Learned estimates of DFT results for materials that may not exist (not first-principles results).

Ti<sub>2</sub>InN(0001) on SrO(100), coincidence cell 2 | ML-r²SCAN+rVV10 with HSE06 band edges (remark: this method failed a lab check) | n-type SBH: 0.7 eV
Al-Ti-O-N glass (cation ratio Al:Ti = 52:48, N/(N+O) = 0.5) | ML-r²SCAN with HSE06's shift (remark: a learned potential made the glass; this method failed a lab check) | estimated Tauc gap: 3.3 eV
La4Zn36Ga7Ag (Cmce) | ML-DFT (r2SCAN) | formation enthalpy: -0.2 eV atom⁻¹
Ac(100) with a NbAs(001) overlayer | ML-r²SCAN+rVV10 (remark: this method failed a lab check) | work of separation: 2.6 J/m2
Pnma K2SO4(010) on R3m BaTiO3(11-20) | ML-r²SCAN+rVV10 with HSE06 band edges | valence band lineup (film measured from the substrate): -1.3 eV
crystalline AlCr/ZrO<sub>2</sub> interface | ML-DFT (r2SCAN) (remark: a learned potential made the glass; this method failed a lab check) | EWF: 3.7 eV
HfMo<sub>2</sub>(100) on Bi<sub>2</sub>Ti<sub>4</sub>O<sub>11</sub>(100) | ML-r²SCAN+rVV10 with HSE06 band edges (remark: this method failed a lab check) | n-type SBH: 0.4 eV
orthorhombic Ba<sub>4</sub>SbNiS<sub>8</sub> (Cmmm) | ML-DFT (r2SCAN) | formation enthalpy: -1.6 eV atom⁻¹
Si-Al-O-N glass (cation ratio Si:Al = 76:24, N/(N+O) = 0.06) | ML-r²SCAN with HSE06's shift (remark: a learned potential made the glass; this method failed a lab check) | estimated Tauc gap: 6.5 eV
orthorhombic W<sub>3</sub>Fe<sub>2</sub>O<sub>12</sub> | ML-r²SCAN+U, with HSE06's ε∞ | low-frequency dielectric constant: 9
monoclinic SnNiNa<sub>2</sub>O<sub>4</sub> (Pc), neutral O vacancy (VO), O-rich limit | ML-r²SCAN+U | formation energy E<sub>f</sub>: 3.7 eV
chalcopyrite BeGeAs<sub>2</sub>(110) with a FeCo(110) overlayer | ML-r²SCAN+rVV10 (remark: this method failed a lab check) | work of separation: 2.6 J/m2
La3V on amorphous SiO2 | ML-DFT (r2SCAN) (remark: a learned potential made the glass) | work per unit area to separate the interface without relaxation: 2.9 J/m2
rhombohedral Sr<sub>7</sub>ZrNd<sub>6</sub>O<sub>18</sub> (R-3) | ML-hybrid DFT (HSE06) | optical permittivity ε<sub>opt</sub>: 3.5
silicon phosphorus boron oxide glass (P/(Si+P+B) = 0.11, B/(Si+P+B) = 0.09) | ML-r²SCAN+rVV10 (remark: a learned potential made the glass) | E-modulus: 59 GPa
In<sub>0.25</sub>Ga<sub>0.75</sub>As<sub>0.6875</sub>Sb<sub>0.3125</sub>–HgCdS (Hg content 6.25%) heterointerface, (001) orientation, at the in-plane lattice constant of InP | ML-HSE06 + spin-orbit coupling (remark: this method failed a lab check) | conduction band lineup (second layer measured from the first layer): -0.2 eV
Li5TaB4 (P4/m) | ML-DFT (r2SCAN) | formation enthalpy: -0.2 eV atom⁻¹
VPt2 on GaAs(001) | ML-DFT (r2SCAN) | areal energy density of the interface: 0.9 J/m2
orthorhombic RbGeNbO<sub>5</sub> (Pna2<sub>1</sub>) | ML-DD-r²SCANH with spin-orbit coupling | estimated band-gap energy: 6.4 eV
MnGa(001) on MgBr<sub>2</sub>(0001) | ML-r²SCAN+rVV10 with HSE06 band edges (remark: this method failed a lab check) | n-type SBH: 0.9 eV
hexagonal GaZr<sub>2</sub> (P6<sub>3</sub>/mmc), neutral Ga vacancy (VGa), Ga-rich limit | ML-DFT (r2SCAN) | formation energy E<sub>f</sub>: 3.2 eV
amorphous Al58Mg31Si11 oxide | ML-DFT (r2SCAN) (remark: a learned potential made the glass) | E<sub>form</sub>: -3.0 eV atom⁻¹
Ga–Te–Se glass (38 at.% Ga, 28 at.% Te and 34 at.% Se) | ML-r²SCAN+D3 (remark: a learned potential made the glass) | estimated band gap excluding tail states: 1.6 eV
monoclinic Mg<sub>2</sub>Sr<sub>2</sub>As<sub>2</sub>O (C2/m), evaluated at temperature T = 300 K | ML-DFT (r2SCAN) | isotopically pure κ<sub>ph</sub>: 3 W m⁻¹ K⁻¹
triclinic Mo<sub>8</sub>HgCa<sub>23</sub>O<sub>48</sub> (P-1) | ML-r²SCANh | formation enthalpy: -2.8 eV atom⁻¹
cubic Ru<sub>21</sub>U<sub>2</sub>B<sub>6</sub> (Fm-3m) | ML-DFT (r2SCAN) | free-carrier plasma frequency: 3.0 eV
SiMgYO<sub>x</sub> glass (Si:Mg:Y = 74:21:5) | ML-DFT (r2SCAN) (remark: a learned potential made the glass) | estimated electronic gap counting tail states: 4.6 eV
orthorhombic ErK<sub>3</sub>Si<sub>2</sub>O<sub>7</sub> (P2<sub>1</sub>2<sub>1</sub>2<sub>1</sub>), evaluated at temperature T = 300 K | ML-DFT (r2SCAN) | isotopically pure κ<sub>ph</sub>: 1.1 W m⁻¹ K⁻¹
monoclinic LuTbBr<sub>3</sub> (C2/m), (101) surface | ML-r²SCAN+rVV10 (remark: 4f levels left out) | valence band maximum below the vacuum level: 4.0 eV
monoclinic SnCa<sub>5</sub>Se<sub>6</sub> (C2/m), (10-1) surface, from the bulk band edges | ML-hybrid DFT (HSE06) | valence band maximum below the vacuum level: 4.7 eV
Ca<sub>0.5</sub>Pb<sub>0.5</sub>GeO<sub>3</sub>–SrSn<sub>0.75</sub>Ti<sub>0.25</sub>O<sub>3</sub> heterointerface, (001) orientation, at the in-plane lattice constant of PbTiO<sub>3</sub> | an ML model of a dielectric-dependent hybrid + spin-orbit coupling (remark: this method failed a lab check) | valence band lineup (first layer measured from the second layer): 1.3 eV
hexagonal CdSe(10-10) covered by t-ZrO<sub>2</sub>(101) | ML-r²SCAN+rVV10 with HSE06 band edges | valence band lineup (film measured from the substrate): -2.4 eV